Estimated by a model fitted to DFT

rhombohedral Bi3Se4(0001) with a L12 VRh3(100) overlayer / ML-r²SCAN+rVV10 / work of separation per unit area: 2.89 J m⁻²
Pm-3m NiAl(110) on Pm-3m TbHg(100) / ML-r²SCAN+rVV10 / work of separation per unit area: 2.63 J m⁻²
orthorhombic SiS2(010) with a cubic C(100) overlayer / ML-r²SCAN+rVV10 / work of separation per unit area: 1.51 J m⁻²
P43212 Cu2S(101) on Pm-3m ScF3(110) / ML-r²SCAN+rVV10 / work of separation per unit area: 0.39 J m⁻²
cubic InAs(110) with a hexagonal Hf(10-11) overlayer / ML-r²SCAN+rVV10 (remark: this method failed a lab check: work of separation) / work of separation per unit area: 2.33 J m⁻²
orthorhombic ScGe(001) with a cubic Ba3SnO(110) overlayer / ML-r²SCAN+rVV10 / work of separation per unit area: 0.81 J m⁻²
tetragonal TiAl(001) with a cubic FeNi3(110) overlayer / ML-r²SCAN+rVV10 / work of separation per unit area: 5.24 J m⁻²
Pm-3m BaNbO3(100) on Pnnm RuAs2(010) / ML-r²SCAN+rVV10 (remark: this method failed a lab check: work of separation) / work of separation per unit area: 1.31 J m⁻²
tetragonal BaTiO3(110) with a monoclinic Nb2Se3(10-1) overlayer / ML-r²SCAN+rVV10 (remark: this method failed a lab check: work of separation) / work of separation per unit area: 0.7 J m⁻²
Cmcm Zr3AlN(001) on P63/mmc Co(0001) / ML-r²SCAN+rVV10 / work of separation per unit area: 3.83 J m⁻²
rhombohedral InF3(0001) with a TaN(10-10) [P-62m] overlayer / ML-r²SCAN+rVV10 (remark: this method failed a lab check: work of separation) / work of separation per unit area: 2.43 J m⁻²
rock-salt LiH(100) with a hexagonal NbAu2(11-20) overlayer / ML-r²SCAN+rVV10 (remark: this method failed a lab check: work of separation) / work of separation per unit area: 1.15 J m⁻²
hexagonal NiSb(10-11) with a fcc Rh(110) overlayer / ML-r²SCAN+rVV10 / work of separation per unit area: 3.78 J m⁻²
F-43m AlP(110) on Fd-3m Ag2MoO4(110) / ML-r²SCAN+rVV10 / work of separation per unit area: 1.57 J m⁻²
monoclinic CoGe(001) with a 413 MAX phase AlTi4N3(0001) overlayer / ML-r²SCAN+rVV10 / work of separation per unit area: 4.57 J m⁻²
cubic TlBr(110) with an orthorhombic YGe3(021) overlayer / ML-r²SCAN+rVV10 (remark: this method failed a lab check: work of separation) / work of separation per unit area: 0.6 J m⁻²
tetragonal AlInP2(100) [zincblende (110)] with a tetragonal AgIn5Se8(001) overlayer / ML-r²SCAN+rVV10 / work of separation per unit area: 0.34 J m⁻²
cubic ZnSe(100) with a monoclinic HfTe3(001) overlayer / ML-r²SCAN+rVV10 (remark: this method failed a lab check: work of separation) / work of separation per unit area: 0.39 J m⁻²
cubic GaN(110) with a cubic TiRu(111) overlayer / ML-r²SCAN+rVV10 (remark: this method failed a lab check: work of separation) / work of separation per unit area: 3.03 J m⁻²
cubic TiW(111) [bcc (111)] with a cubic LaRh2(111) overlayer / ML-r²SCAN+rVV10 / work of separation per unit area: 3.88 J m⁻²
rock-salt MgO(100) with a trigonal TiSe2(0001) overlayer / ML-r²SCAN+rVV10 (remark: this method failed a lab check: work of separation) / work of separation per unit area: 0.5 J m⁻²
Fm-3m LiF(100) on Pnnm FeP2(101) / ML-r²SCAN+rVV10 / work of separation per unit area: 0.39 J m⁻²
orthorhombic LaYO3(100) with a tetragonal MgF2(100) overlayer / ML-r²SCAN+rVV10 / work of separation per unit area: 1.11 J m⁻²
tetragonal CuGaS2(110) with a η′-Cu6Sn5(001) overlayer / ML-r²SCAN+rVV10 (remark: this method failed a lab check: work of separation) / work of separation per unit area: 1.12 J m⁻²
orthorhombic TiSi(001) with an A15 Nb3Au(111) overlayer / ML-r²SCAN+rVV10 / work of separation per unit area: 3.88 J m⁻²
Re(0001) on Ca-ended CaZrO3(010) (orthorhombic perovskite structure) / ML-r²SCAN+rVV10 (remark: this method failed a lab check: a work of adhesion's change between two substrates) / interface separation energy: 1.13 J m⁻²
rhombohedral KPrS2(0001) with a tetragonal Rb2HgO2(110) overlayer / ML-r²SCAN+rVV10 / work of separation per unit area: 0.4 J m⁻²
B2 TiRe(111) with a hexagonal Ti5Si3(0001) overlayer / ML-r²SCAN+rVV10 / work of separation per unit area: 5.81 J m⁻²
α-BiNbO4(010) with a CaCu5-type YCo5(0001) overlayer / ML-r²SCAN+rVV10 (remark: this method failed a lab check: work of separation) / work of separation per unit area: 1.28 J m⁻²
orthorhombic La4O4Se3(100) with an orthorhombic VB(010) overlayer / ML-r²SCAN+rVV10 (remark: this method failed a lab check: work of separation) / work of separation per unit area: 1.74 J m⁻²
tetragonal CrO2(110) with a bcc W(110) overlayer / ML-r²SCAN+rVV10 / work of separation per unit area: 2.77 J m⁻²
WC-type ZrTe(10-10) with a tetragonal Pd4S(110) overlayer / ML-r²SCAN+rVV10 / work of separation per unit area: 1.72 J m⁻²